Surrogate-model predictions

Compound; Functional; Remark; W_sep [J/m2]
Pm-3m PrHg(100) on P63/mmc Ta2AlC(0001); estimated r²SCAN+rVV10; -; 3.16
film of tetragonal Ba₂OTe(001) on cubic RbGeI₃(100); estimated r²SCAN+rVV10; -; 0.3
film of rhombohedral Pt₃Te₄(0001) on orthorhombic Pd₂B(010); estimated r²SCAN+rVV10; -; 1.33
film of rhombohedral YOF(0001) on anti-Ruddlesden–Popper Ca₄Bi₂O(001); estimated r²SCAN+rVV10; -; 0.41
film of cubic LaS(100) on tetragonal LaOCl(001); estimated r²SCAN+rVV10; this method failed a lab check: work of separation; 0.9
film of α-SrTa₂O₆(100) on tetragonal SrTiN₂(001); estimated r²SCAN+rVV10; -; 0.88
film of Ru(0001) on TaN-terminated Ta₂N(−12−11); estimated r²SCAN+rVV10; this method has passed no lab check, and failed one on pairs that react; 5.04
P4/mmm FePt(001) on Fd-3m LaRu2(111); estimated r²SCAN+rVV10; -; 3.21
film of hexagonal Zr₅Al₃C(10-10) on β-PbF₂(110); estimated r²SCAN+rVV10; this method failed a lab check: work of separation; 1.55
film of orthorhombic Ru₂Si(010) on cubic LaZn(110); estimated r²SCAN+rVV10; -; 3.33
film of tetragonal ZrH₂(112) on orthorhombic VB(111); estimated r²SCAN+rVV10; -; 3.14
film of cubic FeNi₃(100) on β′-NbRu(101); estimated r²SCAN+rVV10; -; 4.99